A fitted model's guesses.

| Compound | Space group | Case | Functional | Result |
|---|---|---|---|---|
| PaCo2La | Fm-3m | (331) surface | ML-DFT-r2SCAN | work function 2.8 eV |
| MnHfRuO$_{6}$ | P4mm, No. 99 | - | ML-r2SCAN+U | electron effective mass m* 1.8 m₀ |